Estimated by a model fitted to DFT

We ran estimated r²SCAN+rVV10 on P6/mmm YbSi2(11-21) on I41/amd YSi2(001) and found that its interfacial work of separation is 1.8 J m-2.
When platinum digermanide (101) (Pnnm) grown on cobalt(111) (Fm3̄m) is calculated with estimated r²SCAN+rVV10, the interfacial work of separation is 2.93 J m-2.
When CuAu(001) (P4/mmm) grown on tantalum oxynitride (111̄) (P2₁/c) is calculated with estimated r²SCAN+rVV10 (remark: this method failed a lab check: work of separation), the interfacial work of separation is 2.01 J m-2.
We ran estimated r²SCAN+rVV10 on P42/mnm SnO2(110) on F-43m AgI(100) and found that its interfacial work of separation is 0.85 J m-2.
When TaMoN(001) (P4/nmm) grown on Ir₄Si₅(001) (P2₁/m) is calculated with estimated r²SCAN+rVV10, the interfacial work of separation is 1.88 J m-2.
When chromium monoboride (010) (Cmcm) grown on tungsten carbide (112̄0) (P6̄m2) is calculated with estimated r²SCAN+rVV10, the interfacial work of separation is 5.7 J m-2.
We ran estimated r²SCAN+rVV10 on P63/mmc Zr(10-10) on Fddd TiSi2(001) and found that its interfacial work of separation is 3.77 J m-2.
When zinc fluoride (101) (P4₂/mnm) grown on Ba₃W₂O₉(112̄0) (R3̄c) is calculated with estimated r²SCAN+rVV10, the interfacial work of separation is 0.87 J m-2.
When strontium metaantimonate (101̄2) (P3̄1m) grown on Sr₂ZnN₂(001) (I4/mmm) is calculated with estimated r²SCAN+rVV10, the interfacial work of separation is 1.37 J m-2.
When cobalt(111) (Fm3̄m) grown on Ti₃O(0001) (P3̄1c) is calculated with estimated r²SCAN+rVV10, the interfacial work of separation is 5.32 J m-2.
When strontium(0001) (P6₃/mmc) grown on TbZn(111) (Pm3̄m) is calculated with estimated r²SCAN+rVV10, the interfacial work of separation is 1.4 J m-2.
We ran estimated r²SCAN+rVV10 on NdMg₂(111) (Fd3̄m) grown on cesium bromide (110) (Pm3̄m) (remark: this method failed a lab check: work of separation) and found that its interfacial work of separation is 0.43 J m-2.
We ran estimated r²SCAN+rVV10 on tetrapalladium sulfide (001) (P4̄2₁c) grown on cadmium oxide (100) (Fm3̄m) (remark: this method failed a lab check: work of separation) and found that its interfacial work of separation is 1.64 J m-2.
When LaCu₂(0001) (P6/mmm) grown on vanadium aluminum carbide (0001) (P6₃/mmc) is calculated with estimated r²SCAN+rVV10, the interfacial work of separation is 3.72 J m-2.
When YIr₂(110) (Fd3̄m) grown on Pt₂Ge(101̄0) (P6̄2m) is calculated with estimated r²SCAN+rVV10, the interfacial work of separation is 3.91 J m-2.
When CuAl(001) (C2/m) grown on nickel monoboride (010) (Cmcm) is calculated with estimated r²SCAN+rVV10, the interfacial work of separation is 3.65 J m-2.
We ran estimated r²SCAN+rVV10 on niobium digermanide (101̄0) (P6₂22) grown on Rb₂PtS₂(001) (Immm) (remark: this method failed a lab check: work of separation) and found that its interfacial work of separation is 0.48 J m-2.
We ran estimated r²SCAN+rVV10 on R-3m RbHoO2(10-11) on I-42d MgSiAs2(110) and found that its interfacial work of separation is 1.08 J m-2.
We ran estimated r²SCAN+rVV10 on tungsten dioxide (100) covered by indium(101) (remark: this method has passed no lab check, and failed one on pairs that react) and found that its interfacial work of separation is 0.95 J m-2.
We ran estimated r²SCAN+rVV10 on Ta-terminated tungsten carbide-type tantalum nitride (101̄1) covered by titanium aluminide (101) (remark: this method has passed no lab check, and failed one on pairs that react) and found that its interfacial work of separation is 3.91 J m-2.
We ran estimated r²SCAN+rVV10 on praseodymium dihydride (111) (Fm3̄m) grown on Ag₂BaGeS₄(100) (I4̄2m) (remark: this method failed a lab check: work of separation) and found that its interfacial work of separation is 1.21 J m-2.
When dinickel germanide (001) (Pnma) grown on copper gallium sulfide (110) (I4̄2d) is calculated with estimated r²SCAN+rVV10 (remark: this method failed a lab check: work of separation), the interfacial work of separation is 2.13 J m-2.
We ran estimated r²SCAN+rVV10 on V₃Sb(111) (Pm3̄n) grown on zirconium silicate (100) (I4₁/amd) (remark: this method failed a lab check: work of separation) and found that its interfacial work of separation is 1.56 J m-2.
When Cu₁₅Si₄(110) (I4̄3d) grown on iridium triantimonide (110) (Im3̄) is calculated with estimated r²SCAN+rVV10 (remark: this method failed a lab check: work of separation), the interfacial work of separation is 2.48 J m-2.
When Ti₂Se(100) (Pnnm) grown on aluminum(110) (Fm3̄m) is calculated with estimated r²SCAN+rVV10, the interfacial work of separation is 2.58 J m-2.
When Fd-3m LuRh2(100) on Pm-3m SrMnO3(100) is calculated with estimated r²SCAN+rVV10 (remark: this method failed a lab check: work of separation), the interfacial work of separation is 3.73 J m-2.
We ran estimated r²SCAN+rVV10 on Ba₃SnO(100) (Pm3̄m) grown on tungsten disilicide (110) (I4/mmm) and found that its interfacial work of separation is 1.8 J m-2.
When hafnium oxide (101) (P4₂/nmc) grown on praseodymium oxyselenide (0001) (P3̄m1) is calculated with estimated r²SCAN+rVV10, the interfacial work of separation is 1.61 J m-2.
We ran estimated r²SCAN+rVV10 on lead(100) (Fm3̄m) grown on platinum manganese (110) (P4/mmm) and found that its interfacial work of separation is 1.97 J m-2.
When yttrium monoselenide (100) (Fm3̄m) grown on magnesium(101̄1) (P6₃/mmc) is calculated with estimated r²SCAN+rVV10, the interfacial work of separation is 0.78 J m-2.
When Ti₅Te₄(110) (I4/m) grown on SrMg₂N₂(101̄1) (P3̄m1) is calculated with estimated r²SCAN+rVV10 (remark: this method failed a lab check: work of separation), the interfacial work of separation is 1.15 J m-2.
When Cmc21 SrBi2Ta2O9(100) on P42/nmc HfO2(001) is calculated with estimated r²SCAN+rVV10, the interfacial work of separation is 1.88 J m-2.